Machine-learning estimates, not calculations

Calculations on Zr occupying one Si site directly beside substitutional Sr on the Si site in α-quartz SiO2 with surrogate HSE06 yield an energy gain upon Sr_Si(-2) + Zr_Si(0) → Sr_Si–Zr_Si(-2) of 0.1 eV.
Calculations on Sr on Sn's site next to Sr on Sn's site in litharge-type SnO with ML-HSE06 yield a complex binding energy with E_F at the conduction band's bottom of -0.06 eV.
With ML-estimated HSE06, we obtain for one Sn atom in place of a host Si atom in the first coordination shell of the Sc-on-Si substitution in silicon a binding energy (Fermi level at the conduction band's bottom) of 0 eV.
Calculations on a nearest-neighbor pair of a Sn atom occupying a Ge site and Be in place of one Ge atom in Ge-I with surrogate HSE06 yield a binding energy for all-neutral constituents of 0.01 eV.
With surrogate HSE06, we obtain for a complex of interstitial H and the C_O substitutional defect at nearest-neighbour separation in rutile SnO2 a binding energy of the pair in charge state +3 of -0.14 eV.
Calculations on a Cd_Ga substitution paired with Na substituting for In in InGaZnO4 (space group P2/m) (an ordered alloy) with ML-predicted HSE06 yield a fixed-charge binding energy (q = -2) of -0.08 eV.
Calculations on a nearest-neighbor pair of a Co_i interstitial and a Sr atom occupying an Al site in zinc-blende AlAs with surrogate HSE06 yield a binding energy with the Fermi level at the conduction band's bottom of 0.51 eV.
With ML-estimated HSE06, we obtain for B on the Si sublattice paired with the W-on-C substitution at nearest-neighbour distance in 4H-SiC a defect-pair binding energy for B_Si(-1) + W_C(+1) → B_Si–W_C(0) of 1.92 eV.